Estimates for ideal, clean interfaces

InGaO3(10-10) [P6_3/mmc] deposited on HgCdO2(010) [C2/m] was studied in estimated r²SCAN+rVV10, where its separation work equals 1 J m⁻².

P63/mmc CrSb(0001) on I4/mmm Gd2BiO2(101) was studied in estimated r²SCAN+rVV10, where its separation work equals 2.3 J m⁻².

the N-terminated tungsten carbide-type TaN(10−12)–Sn(100) interface was studied in estimated r²SCAN+rVV10 (remark: this method has passed no lab check, and failed one on pairs that react), where its ideal work of separation (W_sep) equals 1.2 J m⁻².

Fdd2 Sr3P4(110) on F-43m AlP(110) was studied in estimated r²SCAN+rVV10, where its separation work equals 0.9 J m⁻².